# Estimates from a network trained on simulations for possibly hypothetical materials

Compound  Symmetry  System  Method  Remark  Result
Nb2Cd  P312  -  ML-r²SCAN  -  formation enthalpy 0.09 eV/atom
RuPd3  I4/mmm  -  ML-r²SCAN  without LO-TO splitting  highest-frequency Γ mode without LO–TO splitting 208 1/cm
Pt5Ga3 on SiGe(001)  -  -  ML-r2SCAN with HSE06 band edges  this method failed a lab check  Schottky barrier Φ_n 0.82 eV
C8F16LiNO  P-1  -  ML-r2SCAN+rVV10  -  conduction-band effective mass 7.4 m_e
MoO  I4_1/amd  oxygen vacancy hopping, path: the easiest  ML-r2SCAN on a learned potential's paths  -  migration barrier 1.54 eV
CdP2(100)/V2MoO8(010) stack  -  -  ML-r2SCAN+rVV10 with HSE06 band edges  -  barrier height for holes going from the film to the substrate 1.22 eV
LaYGa6(110) slab  P4/mmm  -  ML-r²SCAN  -  γ_surf 0.92 J m⁻²
BaLaCuS3(100) slab  Pnma  from the bulk band edges  ML-HSE06  -  ionization potential (IP) 5.00 eV